Estimates for ideal, clean interfaces

Q: What does ML-predicted r2SCAN+rVV10 give for a Nb$_3$Pt(111)/CoSi$_2$(111) stack?
A: The interface separation energy is 4.4 J/m^2.

Task: estimate the ML-predicted r2SCAN+rVV10 result for a β-Co(100)/CoSi$_2$(110) stack.
Answer: interface separation energy 4.5 J/m^2

Q: What does ML-predicted r2SCAN+rVV10 give for a NiSi$_2$(110)/NbB(001) stack?
A: The interface separation energy is 3.3 J/m^2.

Task: estimate the ML-predicted r2SCAN+rVV10 result for R-3m Bi2Te3(0001) on Pbcn Rh2O3(100).
Answer: interface separation energy 1 J/m^2

Task: estimate the ML-predicted r2SCAN+rVV10 result for a hexagonal Co(10-10)/TiAl$_3$(101) stack.
Answer: interface separation energy 3.8 J/m^2

Task: estimate the ML-predicted r2SCAN+rVV10 result for the Au(001)/orthorhombic perovskite-type LaGaO$_3$(010) interface (remark: this method failed a lab check: a work of adhesion's change between two substrates).
Answer: work of interfacial separation per unit area 1.5 J/m^2

Q: What does ML-predicted r2SCAN+rVV10 give for a K$_2$SnCl$_6$(110)/Ca$_2$SiO$_4$(100) stack?
A: The interface separation energy is 0.6 J/m^2.

Q: What does ML-predicted r2SCAN+rVV10 give for a NdZn(110)/RbAlF$_4$(100) stack (remark: this method failed a lab check: work of separation)?
A: The interface separation energy is 0.7 J/m^2.